Estimated by a model fitted to DFT

crystal	method	remark	work of separation [J/m²]
cubic TiC(100) on CsCl-type TmTl(110)	ML-estimated r²SCAN+rVV10	-	2.2
A15 Nb3Au(110) on orthorhombic GdAlO3(100)	ML-estimated r²SCAN+rVV10	this method failed a lab check: work of separation	2.5
cubic PtSn2(111) on tetragonal MgF2(100)	ML-estimated r²SCAN+rVV10	this method failed a lab check: work of separation	0.3
cubic Cu3Au(100) on cubic YB12(100)	ML-estimated r²SCAN+rVV10	-	3.4